AgCdInS3 in Cm by ML-r²SCAN and r²SCAN+rVV10 -> static dielectric constant 9.5
C14H10CdN12S2 in C2/c by ML-r²SCAN and r²SCAN+rVV10 -> static dielectric constant 4.53